Q: What does ML-r²SCAN give for Ra2ZrTaO6 in C2/m?
A: The ωp is 3.32 eV.

Task: estimate the ML-r²SCAN result for CaAu2Ga4 in Pnma.
Answer: ωp 4.33 eV